{"compound": "Fm-3m CsF (110) deposited on F-43m AlSb (110)", "method": "ML-r2SCAN+rVV10 with HSE06 band edges", "CBO (CsF relative to AlSb) [eV]": 1.3}